Estimates for ideal, clean interfaces

| compound | method | remark | interfacial work of separation [J/m2] |
|---|---|---|---|
| antifluorite Rh₂P (100) on top of tetragonal Ca₂ZnN₂ (001) | surrogate r²SCAN+rVV10 | this method failed a lab check: work of separation | 2 |
| cubic ScPd₃ (111) on top of rhombohedral Ti₂O₃ (01-12) | surrogate r²SCAN+rVV10 | - | 2.3 |
| P63mc MoN(10-11) on Cmce Ga(001) | surrogate r²SCAN+rVV10 | - | 2 |
| tetragonal FePd (001) on top of tetragonal CrO₂ (101) | surrogate r²SCAN+rVV10 | - | 3.4 |
| P63/mmc Pt2B(0001) on Pnma BaI2(001) | surrogate r²SCAN+rVV10 | this method failed a lab check: work of separation | 1 |
| Na (110)/rutile-type GeO₂ (100) interface | surrogate r²SCAN+rVV10 | this method failed a lab check: a work of adhesion's change between two substrates | 1.4 |
| L12 Ni₃Si (100) on top of cubic YB₁₂ (100) | surrogate r²SCAN+rVV10 | - | 4.7 |
| cubic Li₂AgSb (110) on top of cubic KBr (110) | surrogate r²SCAN+rVV10 | - | 0.6 |
| orthorhombic NiSi (011) on top of bcc Nb (100) | surrogate r²SCAN+rVV10 | - | 4.3 |
| cuprite Cu₂O (110) on top of rhombohedral PrAlO₃ (10-14) | surrogate r²SCAN+rVV10 | - | 1.2 |
| antifluorite K₂Te (111) on top of monoclinic SrAl₄O₇ (110) | surrogate r²SCAN+rVV10 | - | 0.7 |
| Nb (110)/NiSi₂ (110) interface | surrogate r²SCAN+rVV10 | this method has passed no lab check, and failed one on pairs that react | 3.9 |